Compound, Functional, Remark, Formation energy [eV/atom]
"glassy zirconium-cobalt-carbon-nitrogen (36 at.% Zr, 20 at.% Co, 31 at.% C and 13 at.% N, mass density 3.048 g cm⁻³)", ML-r2SCAN+rVV10, a learned potential made the glass, -0.3
glassy Al17.8P17.1O56.7N8.5, ML-r2SCAN+rVV10, a learned potential made the glass, -2.6
amorphous Sc70Cu25Ni5, ML-DFT-r2SCAN, a learned potential made the glass, -0.1
"melt-quenched amorphous nickel-cobalt-boron (38 at.% Ni, 28 at.% Co and 34 at.% B)", ML-DFT-r2SCAN, a learned potential made the glass, -0.1
"melt-quenched amorphous iron-yttrium-boron (64 at.% Fe, 16 at.% Y and 20 at.% B)", ML-DFT-r2SCAN, a learned potential made the glass, 0.0
"glassy Si:H (47 at.% H, mass density 2.072 g cm⁻³)", ML-r2SCAN+rVV10, a learned potential made the glass, 0.2
"melt-quenched amorphous tungsten-cobalt-boron (60 at.% W, 24 at.% Co and 16 at.% B)", ML-DFT-r2SCAN, a learned potential made the glass, 0.2
"glassy zirconium-carbon-hydrogen (15 at.% Zr, 45 at.% C and 40 at.% H, mass density 2.179 g cm⁻³)", ML-r2SCAN+rVV10, a learned potential made the glass, -0.1
glassy Zr20.6Sr19O60.3, ML-r2SCAN+rVV10, a learned potential made the glass, -3.5
amorphous Sb27As17Te56, ML-r2SCAN+rVV10, a learned potential made the glass, 0.0
amorphous Co oxide, ML-r2SCAN+rVV10, a learned potential made the glass, -1.5
glassy (Ti0.49Zr0.27Hf0.2Si0.04)O2, ML-r2SCAN+rVV10, a learned potential made the glass, -3.5
"melt-quenched amorphous zirconium-tantalum-aluminum (51 at.% Zr, 40 at.% Ta and 9 at.% Al)", ML-DFT-r2SCAN, a learned potential made the glass, 0.1
"glassy Si0.659C0.341:H (18 at.% H, mass density 2.568 g cm⁻³)", ML-r2SCAN+rVV10, a learned potential made the glass, 0.2
"glassy germanium-tellurium-selenium-sulfur (17 at.% Ge, 42 at.% Te, 32 at.% Se and 9 at.% S)", ML-r2SCAN+rVV10, a learned potential made the glass, 0.0
amorphous Ba35Si33Al32 oxide, ML-r2SCAN+rVV10, a learned potential made the glass, -3.2
glassy Si23.6Li8.5B6.6O61.3, ML-r2SCAN+rVV10, a learned potential made the glass, -2.8
"glassy Si:H (71 at.% H, mass density 1.882 g cm⁻³)", ML-r2SCAN+rVV10, a learned potential made the glass, 0.0
glassy Si27.6Ta8.7Ba3.2O21.2N39.3, ML-r2SCAN+rVV10, a learned potential made the glass, -1.8
amorphous B69In31 oxide, ML-r2SCAN+rVV10, a learned potential made the glass, -2.3
amorphous Hf76B13Nb6Al5 oxide, ML-r2SCAN+rVV10, a learned potential made the glass, -3.5
"glassy arsenic-antimony-tellurium (40 at.% As, 25 at.% Sb and 35 at.% Te)", ML-r2SCAN+rVV10, a learned potential made the glass, 0.1
amorphous Al83Si12Pt5 oxynitride with 46% N, ML-r2SCAN+rVV10, a learned potential made the glass, -2.2
"glassy antimony-tellurium-selenium (37 at.% Sb, 31 at.% Te and 32 at.% Se)", ML-r2SCAN+rVV10, a learned potential made the glass, -0.1
"glassy niobium-carbon (49 at.% Nb and 51 at.% C, mass density 2.342 g cm⁻³)", ML-r2SCAN+rVV10, a learned potential made the glass, -0.2
"glassy tantalum-germanium-antimony (38 at.% Ta, 37 at.% Ge and 25 at.% Sb)", ML-r2SCAN+rVV10, a learned potential made the glass, 0.0
glassy tin-selenium (11 at.% Sn and 89 at.% Se), ML-r2SCAN+rVV10, a learned potential made the glass, 0.0
glassy Ta24.8Ti4.4O70.8, ML-r2SCAN+rVV10, a learned potential made the glass, -3.1
amorphous Si50W50 oxide, ML-r2SCAN+rVV10, a learned potential made the glass, -2.5
amorphous Co29B22Fe37Lu12, ML-DFT-r2SCAN, a learned potential made the glass, -0.1
amorphous Ca84Hf16 oxide, ML-r2SCAN+rVV10, a learned potential made the glass, -3.2
glassy B29.3Si6.9Al4.5O48.6N10.7, ML-r2SCAN+rVV10, a learned potential made the glass, -2.3